Surrogate-model predictions

Q: What does ML-predicted r2SCAN+rVV10 give for P63mc CuI(10-10) on F-43m CdS(111)B?
A: The ideal work of separation is 0.3 J/m².

Q: What does ML-predicted r2SCAN+rVV10 give for Pm-3m NbIr3(110) on an I4/mcm AgAuF4(110) substrate (remark: this method failed a lab check: work of separation)?
A: The ideal work of separation is 3.2 J/m².

Q: What does ML-predicted r2SCAN+rVV10 give for Pnma LaLuO3(111) on a R-3m RbTbSe2(10-14) substrate?
A: The ideal work of separation is 1 J/m².

Task: estimate the ML-predicted r2SCAN+rVV10 result for Cmmm Nb5B6(010) on a Pnma Ni2Si(101) substrate.
Answer: ideal work of separation 4.6 J/m²

Q: What does ML-predicted r2SCAN+rVV10 give for P4mm BaTiO3(100) on a Fd-3m ZnAl2O4(100) substrate?
A: The ideal work of separation is 2.4 J/m².

Q: What does ML-predicted r2SCAN+rVV10 give for Fm-3m NaI(100) on an I4/mmm Ba2PbO4(110) substrate?
A: The ideal work of separation is 0.5 J/m².

Q: What does ML-predicted r2SCAN+rVV10 give for Pbcn AlTaO4(010) on a R-3m RbSmSe2(0001) substrate?
A: The ideal work of separation is 0.3 J/m².

Task: estimate the ML-predicted r2SCAN+rVV10 result for Fm-3m Co2FeAl(111) on I4/mmm Ca4Bi2O(001) (remark: this method failed a lab check: work of separation).
Answer: ideal work of separation 1.6 J/m²

Q: What does ML-predicted r2SCAN+rVV10 give for I4/mcm Ta2Ni(101) on a P6/mmm LaGa2(10-11) substrate?
A: The ideal work of separation is 3.1 J/m².

Task: estimate the ML-predicted r2SCAN+rVV10 result for the interface between Mo(110) and antifluorite-structured Li2O(111) (remark: this method failed a lab check: a work of adhesion's change between two substrates).
Answer: ideal work of separation 0.8 J/m²

Q: What does ML-predicted r2SCAN+rVV10 give for P6/mmm SrPd5(10-10) on a Cmcm ZrTe5(010) substrate?
A: The ideal work of separation is 1.5 J/m².

Task: estimate the ML-predicted r2SCAN+rVV10 result for Cd(0001) on ZrO2-ended BaZrO3(001) (cubic perovskite structure) (remark: this method failed a lab check: a work of adhesion's change between two substrates).
Answer: ideal work of separation 0.7 J/m²

Task: estimate the ML-predicted r2SCAN+rVV10 result for P42/mnm RuO2(100) on P42/nmc HfO2(100) (remark: this method failed a lab check: work of separation).
Answer: ideal work of separation 1.6 J/m²

Q: What does ML-predicted r2SCAN+rVV10 give for Pnnm CaBr2(010) on a Fm-3m Na2Te(111) substrate?
A: The ideal work of separation is 0.2 J/m².

Task: estimate the ML-predicted r2SCAN+rVV10 result for R-3m HgIn(01-12) on a Pnnm PtO2(110) substrate (remark: this method failed a lab check: work of separation).
Answer: ideal work of separation 2.5 J/m²

Task: estimate the ML-predicted r2SCAN+rVV10 result for Fm-3m PrN(100) on a F-43m InAs(110) substrate.
Answer: ideal work of separation 0.6 J/m²

Q: What does ML-predicted r2SCAN+rVV10 give for Pm-3m BaMoO3(100) on a Fd-3m TiW(100) [bcc (100)] substrate?
A: The ideal work of separation is 3.6 J/m².

Task: estimate the ML-predicted r2SCAN+rVV10 result for Pm-3n Nb3Au(100) on I4/mmm In(101).
Answer: ideal work of separation 2.8 J/m²

Q: What does ML-predicted r2SCAN+rVV10 give for Pm-3m CoGa(110) on a Pm-3m ScAl3(100) substrate?
A: The ideal work of separation is 3.1 J/m².

Task: estimate the ML-predicted r2SCAN+rVV10 result for Cmcm ZrSi2(021) on a P6/mmm LaCu2(0001) substrate.
Answer: ideal work of separation 2.9 J/m²

Q: What does ML-predicted r2SCAN+rVV10 give for P63/mmc AuSn(10-10) on a P63/mmc Cr2AlC(10-10) substrate?
A: The ideal work of separation is 1.5 J/m².

Task: estimate the ML-predicted r2SCAN+rVV10 result for Pm-3m TbHg(110) on a F-43m GaP(110) substrate (remark: this method failed a lab check: work of separation).
Answer: ideal work of separation 2 J/m²

Q: What does ML-predicted r2SCAN+rVV10 give for Pm-3m HoTl(110) on a Pm-3m Ba3SnO(110) substrate?
A: The ideal work of separation is 1.1 J/m².

Q: What does ML-predicted r2SCAN+rVV10 give for P63/mmc NbSe2(0001) on P-3m1 TiTe2(0001)?
A: The ideal work of separation is 0.3 J/m².

Task: estimate the ML-predicted r2SCAN+rVV10 result for I4/mmm TiAl3(112) on a Fm-3m Au(100) substrate.
Answer: ideal work of separation 3.1 J/m²

Q: What does ML-predicted r2SCAN+rVV10 give for the interface between Ni(001) and FeB-structured TiB(210) (remark: this method has passed no lab check, and failed one on pairs that react)?
A: The ideal work of separation is 5 J/m².

Task: estimate the ML-predicted r2SCAN+rVV10 result for Pa-3 PdSb2(110) on a Fd-3m SrPd2(110) substrate.
Answer: ideal work of separation 2.3 J/m²

Task: estimate the ML-predicted r2SCAN+rVV10 result for P2/c YTaO4(001) on a R-3 MgPdF6(01-12) substrate.
Answer: ideal work of separation 1 J/m²

Task: estimate the ML-predicted r2SCAN+rVV10 result for I4/mcm Ta2Si(101) on an I41md NbP(101) substrate.
Answer: ideal work of separation 3.8 J/m²

Task: estimate the ML-predicted r2SCAN+rVV10 result for P6/mmm SrPd5(11-21) on P-3m1 Ta2C(0001).
Answer: ideal work of separation 4.4 J/m²

Task: estimate the ML-predicted r2SCAN+rVV10 result for P21212 Pd7Se4(010) on a P42/n Nb3Si(110) substrate.
Answer: ideal work of separation 4 J/m²

Task: estimate the ML-predicted r2SCAN+rVV10 result for Pm-3m SrTiO3(100) on I4/mmm Rb2CaH4(001).
Answer: ideal work of separation 0.7 J/m²